Formula	Space group	System	Method	Remark	Result
rhombohedral CaTi2SnO6	R3, No. 146	(01-15) face	ML-r2SCAN meta-GGA	-	surface energy γ 0.74 J m-2
hexagonal PrGeZn	P6_3mc, No. 186	-	ML-HSE06 hybrid DFT	4f levels left out	predicted band gap 0.00 eV
glassy As29Se71	-	-	an ML model of a learned potential	-	specific mass 4.21 g cm⁻³
monoclinic Sc2SiO5 (scandium oxyorthosilicate)	C2/c, No. 15	H_i center	an ML model of the study of a defect (r2SCAN, against HSE06's band edges)	further charges may be stable	mid-gap defect formation energy in the most favourable chemical-potential limit 0.92 eV